# Output of a DFT surrogate (not calculations)

According to ML-r2SCAN, the (001) surface of Ca2HfO4 [Cmce] (from the bulk band edges) has a valence band maximum below the vacuum level of 6.03 eV. At the ML-HSE06 level, ZnFeSiO₄(100) [Cmcm] (from the bulk band edges) shows a valence band maximum below the vacuum level of 5.66 eV. At the ML-r2SCAN level, MnSnO₄(001) [P2₁/c] (from the bulk band edges) shows a valence band maximum below the vacuum level of 7.35 eV. According to ML-r2SCAN+rVV10, TiMn₃Fe₃S₈(11-1) [C2/m] (from the bulk band edges) has a valence band maximum below the vacuum level of 5.11 eV. At the ML-HSE06 level, β-aluminum trifluoride(110) (from the bulk band edges) shows a valence band maximum below the vacuum level of 12.06 eV. At the ML-r2SCAN level, ordered Ga₂.₅Al₇.₅O₁₃(011) [Imma] (from the bulk band edges) shows a valence band maximum below the vacuum level of 5.08 eV. At the ML-r2SCAN level, the (10-17) surface of Ba2Y2ZnW2O12 [R-3] (from the bulk band edges) shows a valence band maximum below the vacuum level of 6.63 eV. At the ML-HSE06 level, RbNbB₂O₆(100) [C2] (from the bulk band edges) shows a valence band maximum below the vacuum level of 8.04 eV. According to ML-HSE06, AgAl₃Sb₂Te₂(114) [P-4m2] (from the bulk band edges) has a valence band maximum below the vacuum level of 5.25 eV. At the ML-HSE06 level, ScGaCO(10-14) [R-3m] (from the bulk band edges) shows a valence band maximum below the vacuum level of 3.69 eV. According to ML-r2SCAN+rVV10, Y₆Bi₂Te₃Se₉(110) [Cmc2₁] (from the bulk band edges) has a valence band maximum below the vacuum level of 5.42 eV. At the ML-r2SCAN level, silver lanthanum double tungstate(010) [C2/m] (from the bulk band edges) shows a valence band maximum below the vacuum level of 5.64 eV.